Estimated by a model fitted to DFT

a P4/mbm Mo<sub>3</sub>B<sub>2</sub>(100)/P4/mmm PdHg(111) junction was studied in ML-predicted r²SCAN+rVV10, where its work of separation W<sub>sep</sub> equals 3.16 J/m2.
Within ML-predicted r²SCAN+rVV10, a P4<sub>2</sub>/mnm MnF<sub>2</sub>(101)/R-3 ZnSnF<sub>6</sub>(11-20) junction is found to have a work of separation W<sub>sep</sub> of 0.77 J/m2.
Within ML-predicted r²SCAN+rVV10, a P4<sub>2</sub>/mnm SnO<sub>2</sub>(101)/R-3m Sr<sub>3</sub>V<sub>2</sub>O<sub>8</sub>(0001) junction is found to have a work of separation W<sub>sep</sub> of 1 J/m2.
P63/mmc WSe2(0001) on P63/mmc CuAlO2(10-10) was studied in ML-predicted r²SCAN+rVV10, where its work of separation W<sub>sep</sub> equals 0.33 J/m2.
Within ML-predicted r²SCAN+rVV10, a Fd-3m La<sub>2</sub>Sn<sub>2</sub>O<sub>7</sub>(100)/P4/nmm WO<sub>3</sub>(001) junction is found to have a work of separation W<sub>sep</sub> of 1.15 J/m2.
Within ML-predicted r²SCAN+rVV10, a P6<sub>3</sub>/mmc Zr<sub>2</sub>InN(10-10)/P-3m1 Ag<sub>2</sub>F(01-11) junction is found to have a work of separation W<sub>sep</sub> of 2.09 J/m2.
Within ML-predicted r²SCAN+rVV10, a Pnma SrRuO<sub>3</sub>(010)/P4/mmm NbIr(110) junction is found to have a work of separation W<sub>sep</sub> of 4.83 J/m2.
Within ML-predicted r²SCAN+rVV10, a Fm-3m Co<sub>2</sub>MnSn(110)/P4/nmm ZrS(001) junction is found to have a work of separation W<sub>sep</sub> of 1.57 J/m2.
Within ML-predicted r²SCAN+rVV10, an I-42d CdSnAs<sub>2</sub>(110)/Pnma LaLuO<sub>3</sub>(001) junction is found to have a work of separation W<sub>sep</sub> of 1.22 J/m2.
a P6<sub>3</sub>/mmc NiSb(10-10)/I4/mmm WSi<sub>2</sub>(110) junction was studied in ML-predicted r²SCAN+rVV10, where its work of separation W<sub>sep</sub> equals 1.67 J/m2.
Within ML-predicted r²SCAN+rVV10, P2/c GdTaO4(001) on P-4m2 Ga2AsP(112) [zincblende (110)] is found to have a work of separation W<sub>sep</sub> of 0.78 J/m2.
Within ML-predicted r²SCAN+rVV10, a Fd-3m LaRu<sub>2</sub>(111)/P-3m1 CaMg<sub>2</sub>N<sub>2</sub>(0001) junction (remark: this method failed a lab check: work of separation) is found to have a work of separation W<sub>sep</sub> of 1.38 J/m2.